Surrogate-model predictions

## Im-3m Nb(110) on Cmcm InVO4(010)
estimated r2SCAN+rVV10 results
remark: this method failed a lab check: work of separation
work of separation W$_{sep}$: 2.91 J m-2

## tetragonal Pd$_4$S (110)/orthorhombic NbB (111) junction
estimated r2SCAN+rVV10 results
work of separation W$_{sep}$: 4.72 J m-2

## SiO$_2$ (100) (P4$_1$2$_1$2)/cubic RbBr (110) junction
estimated r2SCAN+rVV10 results
work of separation W$_{sep}$: 1.57 J m-2

## tetragonal CoF$_2$ (100)/rhombohedral AlF$_3$ (01$\bar{1}$2) junction
estimated r2SCAN+rVV10 results
work of separation W$_{sep}$: 1.45 J m-2

## cubic TmAu (111)/trigonal BaMg$_2$P$_2$ (10$\bar{1}$1) junction
estimated r2SCAN+rVV10 results
remark: this method failed a lab check: work of separation
work of separation W$_{sep}$: 1.35 J m-2

## Ag (001) on a B-terminated MgB$_2$ (0001) (aluminium diboride type) substrate
estimated r2SCAN+rVV10 results
remark: this method has passed no lab check, and failed one on pairs that react
work of separation W$_{sep}$: 2.73 J m-2

## cubic Cu$_3$VS$_4$ (110)/tetragonal ZrO$_2$ (100) junction
estimated r2SCAN+rVV10 results
work of separation W$_{sep}$: 0.94 J m-2

## zinc selenide (110) (F-43m)/potassium hexachloroplatinate (110) (Fm-3m) interface
estimated r2SCAN+rVV10 results
work of separation W$_{sep}$: 0.18 J m-2

## cubic Ag (111)/tetragonal Ba$_2$ZrO$_4$ (110) junction
estimated r2SCAN+rVV10 results
remark: this method failed a lab check: work of separation
work of separation W$_{sep}$: 0.73 J m-2

## cubic HfO$_2$ (110)/orthorhombic SrGd$_2$O$_4$ (001) junction
estimated r2SCAN+rVV10 results
work of separation W$_{sep}$: 1.79 J m-2

## tetragonal NbPd$_3$ (101)/orthorhombic GdScO$_3$ (110) junction
estimated r2SCAN+rVV10 results
remark: this method failed a lab check: work of separation
work of separation W$_{sep}$: 2.51 J m-2

## cubic HfW$_2$ (100)/cubic RhSi (100) junction
estimated r2SCAN+rVV10 results
work of separation W$_{sep}$: 4.28 J m-2

## tetragonal TiAl$_3$ (001)/orthorhombic NiSi (001) junction
estimated r2SCAN+rVV10 results
work of separation W$_{sep}$: 3.39 J m-2

## P63/m Nb3S4(10-10) on P-4m2 AlInAs2(100) [zincblende (110)]
estimated r2SCAN+rVV10 results
remark: this method failed a lab check: work of separation
work of separation W$_{sep}$: 1.07 J m-2

## Fm-3m LuS(100) on I4/mmm ZrH2(112)
estimated r2SCAN+rVV10 results
work of separation W$_{sep}$: 1.36 J m-2

## Ga (010) on a ZrN (110) (rock salt type) substrate
estimated r2SCAN+rVV10 results
remark: this method has passed no lab check, and failed one on pairs that react
work of separation W$_{sep}$: 2.43 J m-2

## Pm-3m CsAu(100) on P-4m2 Si3Ge(210) [diamond structure (310)]
estimated r2SCAN+rVV10 results
work of separation W$_{sep}$: 1.38 J m-2

## tetragonal Ta$_5$Si$_3$ (101)/cubic ScPd$_3$ (111) junction
estimated r2SCAN+rVV10 results
work of separation W$_{sep}$: 3.8 J m-2

## hexagonal YGa$_2$ (10$\bar{1}$1)/orthorhombic Cu$_3$Ge (001) junction
estimated r2SCAN+rVV10 results
work of separation W$_{sep}$: 2.23 J m-2

## Tl(0001) on MoO2(−101) (tugarinovite structure)
estimated r2SCAN+rVV10 results
remark: this method has passed no lab check, and failed one on pairs that react
work of separation W$_{sep}$: 0.67 J m-2

## tetragonal Sr$_2$Nb$_5$O$_9$ (001)/cubic LaB$_6$ (111) junction
estimated r2SCAN+rVV10 results
work of separation W$_{sep}$: 0.99 J m-2

## cubic V (100)/rhombohedral Ni$_3$S$_2$ (21$\bar{3}$1) junction
estimated r2SCAN+rVV10 results
work of separation W$_{sep}$: 4.15 J m-2

## cubic SrPd$_2$ (111)/rhombohedral GaF$_3$ (0001) junction
estimated r2SCAN+rVV10 results
remark: this method failed a lab check: work of separation
work of separation W$_{sep}$: 1.66 J m-2

## cubic NbN (100)/cubic KI (100) junction
estimated r2SCAN+rVV10 results
remark: this method failed a lab check: work of separation
work of separation W$_{sep}$: 0.36 J m-2

## hexagonal Ti$_3$Al (0001)/orthorhombic BiTaO$_4$ (010) junction
estimated r2SCAN+rVV10 results
remark: this method failed a lab check: work of separation
work of separation W$_{sep}$: 2.05 J m-2

## tetragonal V$_8$N (100)/cubic ZnTe (110) junction
estimated r2SCAN+rVV10 results
remark: this method failed a lab check: work of separation
work of separation W$_{sep}$: 2.37 J m-2

## cubic MgPd (111)/hexagonal Hf$_5$Si$_3$ (0001) junction
estimated r2SCAN+rVV10 results
work of separation W$_{sep}$: 4.14 J m-2

## cubic TaRuSb (110)/tetragonal ZnSnAs$_2$ (101) junction
estimated r2SCAN+rVV10 results
work of separation W$_{sep}$: 2.02 J m-2

## cubic DyH$_2$ (111)/orthorhombic LaGaO$_3$ (110) junction
estimated r2SCAN+rVV10 results
remark: this method failed a lab check: work of separation
work of separation W$_{sep}$: 1.4 J m-2

## tetragonal TaAs (001)/cubic NdPt$_2$ (100) junction
estimated r2SCAN+rVV10 results
work of separation W$_{sep}$: 3.7 J m-2

## monoclinic Hf$_2$Te (001)/tetragonal AgAlTe$_2$ (110) junction
estimated r2SCAN+rVV10 results
remark: this method failed a lab check: work of separation
work of separation W$_{sep}$: 0.65 J m-2

## cubic PdSb$_2$ (100)/trigonal La$_2$O$_3$ (0001) junction
estimated r2SCAN+rVV10 results
remark: this method failed a lab check: work of separation
work of separation W$_{sep}$: 0.47 J m-2